Machine-learning estimates for materials that may not exist (not first-principles results):

We ran ML-RPBE on a MgAu6Sb(114) slab (P4/mmm) and found that its RPBE-calculated oxygen adsorption energy ΔE_O* is 1.1 eV.
We ran ML-r²SCAN with HSE06 band edges on the Ge (100)–RhSn2 interface (remark: this method failed a lab check) and found that its n-type barrier height is 0.7 eV.
When NdNiP (P63/mmc) is calculated with ML-r2SCAN, the bulk resistivity at room temperature is 47 μΩ·cm.
We ran ML-r²SCAN+rVV10 on C18H4F4N4S4 (P-1) and found that its ΔEf is 0.0 eV atom⁻¹.